Estimates, from a fitted model

Columns: ML-estimated mean atomic volume [Å³]; ML-estimated coefficient of thermal conductivity [W m⁻¹ K⁻¹]; ML-estimated formation enthalpy [eV/at.]; ML-estimated bulk modulus [GPa]
PbRb(TeO<sub>4</sub>)(OH)<sub>2</sub>, 13.87 1.1 -1.30 44.1
Li<sub>3</sub>LaTe<sub>2</sub>, 24.1 7.7 -1.20 39.0
K<sub>2</sub>BaTe<sub>2</sub>O<sub>8</sub>, 15.41 1.7 -1.87 64
H<sub>9</sub>C<sub>4</sub>SI<sub>2</sub>, 13.88 1.7 -0.07 9.4
triclinic CsSb<sub>0.7</sub>Mo<sub>0.3</sub>O<sub>6</sub> (P-1), 17.99 1.1 -1.06 24.7
Rb2ZrGe3Br2O9, 18.65 1.5 -2.20 51
SmAlCu<sub>2</sub>, 17.61 21 -0.38 86
Ca<sub>3</sub>Mn<sub>4</sub>CrF<sub>23</sub>, 13.86 1.7 -3.12 26.5